{"formula": "TiSi(001) [Pnma]/ScF₃(110) [Pm3̄m], coincidence cell 2", "xc": "ML-r2SCAN+rVV10", "remark": "this method failed a lab check", "work of separation [J/m²]": 0.94}
{"formula": "P63/mmc AuSn(10-10) on Fm-3m PbF2(111)", "xc": "ML-r2SCAN+rVV10", "remark": "this method failed a lab check", "work of separation [J/m²]": 0.42}
{"formula": "R-3m Ti5Al2C3(0001) on Fm-3m GeTe(100)", "xc": "ML-r2SCAN+rVV10", "remark": "this method failed a lab check", "work of separation [J/m²]": 3.15}
{"formula": "PrCd(110) [Pm3̄m]/SiC(110) [F4̄3m]", "xc": "ML-r2SCAN+rVV10", "remark": "this method failed a lab check", "work of separation [J/m²]": 2.68}
{"formula": "I-42m V3S(110) on I41/amd TaBO4(110)", "xc": "ML-r2SCAN+rVV10", "remark": "this method failed a lab check", "work of separation [J/m²]": 1.88}
{"formula": "TmTl(110) [Pm3̄m]/SrCaSn(100) [Pnma]", "xc": "ML-r2SCAN+rVV10", "remark": "this method failed a lab check", "work of separation [J/m²]": 0.99}
{"formula": "LaH₂(110) [Fm3̄m]/Bi₂Te₃(0001) [R3̄m]", "xc": "ML-r2SCAN+rVV10", "remark": "this method failed a lab check", "work of separation [J/m²]": 1.22}
{"formula": "GeTe(100) [Fm3̄m]/SrS(100) [Fm3̄m], coincidence cell 2", "xc": "ML-r2SCAN+rVV10", "remark": "this method failed a lab check", "work of separation [J/m²]": 0.50}